Estimated by a model fitted to DFT

Compound  Space group  System  Functional  Result
SiC  P63mc  Ti on C moving with a neighbouring V_C [-2], 4H  surrogate r2SCAN  migration enthalpy 4.38 eV
GeO2  P42/mnm  C(i) [+4], rutile  ML-predicted r2SCAN  rate-limiting migration barrier 1.32 eV
fluorite-type CoSi2  -  Al on Si moving with a neighbouring V_Si  ML-predicted r2SCAN  migration barrier 2.01 eV
tetragonal ZrO2  -  Sn on interstitial sites, q = +2  ML-r2SCAN  rate-limiting migration barrier 1.97 eV
Sc2O3  -  S on the O site paired with a O vacancy with charge 0, bixbyite  estimated r2SCAN  diffusion barrier 3.06 eV
TiO2  -  W in interstitial configuration [+3], rutile  ML-predicted r2SCAN  hopping barrier for long-range diffusion 1.95 eV
α-quartz SiO2  -  substitutional As on the O sublattice diffusing with a O vacancy in charge state +1  ML-predicted r2SCAN  migration barrier 3.93 eV
fcc Al  -  I on Al moving with a neighbouring V_Al  estimated r2SCAN  migration enthalpy 1.08 eV
bcc Mo  -  Mo-site Bi with an adjacent Mo vacancy  ML-estimated r2SCAN  rate-limiting migration barrier 1.77 eV
CaF2  Fm-3m  Ba hopping via vacancies, fluorite-type, on Ca's site, paired with a vacancy of Ca, charge -2  surrogate r2SCAN  migration barrier 2.27 eV
ZnS  F-43m  tungsten hopping via vacancies, zinc-blende, on Zn's site, paired with a vacancy of Zn, charge 0  ML-HSE06  migration barrier 1.93 eV
BeO  -  Cr(i) carrying total charge +1, wurtzite  ML-estimated r2SCAN  migration energy 1.38 eV
BN  F-43m  Be_B + V_B complex carrying total charge -4, zinc-blende  ML-estimated HSE06  diffusion barrier 3.04 eV
Y2O3  -  Si interstitial in charge state +2, bixbyite  ML-predicted HSE06  long-range migration barrier 1.86 eV
BAs  F-43m  Be_i in the +2 charge state, zinc-blende  estimated HSE06  rate-limiting migration barrier 1.07 eV
Y3Al5O12  Ia-3d  migration of interstitial As, garnet, charge -1  ML-r2SCAN  kinetic barrier to long-range diffusion 0.68 eV
rock-salt MgO  -  Pt_int, q = 0  estimated HSE06  migration barrier 0.87 eV
Al2O3  C2/m  Mn_Al-V_Al pair with charge +1, θ-phase  surrogate HSE06  migration barrier 2.98 eV
WSe2  P63/mmc  diffusing Sb interstitials with charge -1, bulk 2H  ML-estimated r2SCAN  migration energy 1.22 eV
HfZrO4  Pc  mobile interstitial P [+3], ordered ferroelectric  ML-estimated r2SCAN  long-range migration barrier 1.39 eV
GaSb  -  interstitial F atom with charge -1, zinc-blende  surrogate HSE06  migration energy 0.9 eV
ZnSe  F-43m  Zr migration by the interstitial mechanism, zinc-blende, charge +4  ML-r2SCAN  migration energy 1.65 eV
LiTaO3  R3c  interstitial zirconium diffusion, rhombohedral, charge +4  estimated r2SCAN  rate-limiting migration barrier 3.38 eV
ZnTe  F-43m  Cr interstitial carrying total charge 0, zinc-blende  surrogate r2SCAN  rate-limiting migration barrier 0.52 eV
AlAs  F-43m  C_As with a neighbouring V_As [-2], zinc-blende  ML-predicted HSE06  long-range migration barrier 2.95 eV
crystalline InGaZnO4, with Ga and Zn ordered in rows  -  Sc on interstitial sites in the +3 charge state  estimated r2SCAN  rate-limiting migration barrier 1.35 eV
Ge  Fd-3m  Nb atom at an interstitial site with charge +3, diamond-cubic  ML-estimated r2SCAN  migration barrier 1.35 eV
GaP  F-43m  vanadium migration by the interstitial mechanism, zinc-blende, charge +1  surrogate DFT-r2SCAN  migration barrier 1.02 eV
rock-salt TiN  -  Sn_N–V_N pair  surrogate r2SCAN  hopping barrier for long-range diffusion 4.01 eV
Ga2O3  C2/m  Al on interstitial sites in the +1 charge state, β-phase  estimated r2SCAN  migration energy 1.16 eV
InP  F-43m  Ru(i)^0, zinc-blende  estimated HSE06  rate-limiting migration barrier 1 eV
YOF  -  B_i [+1], rhombohedral  ML-HSE06  migration enthalpy 1 eV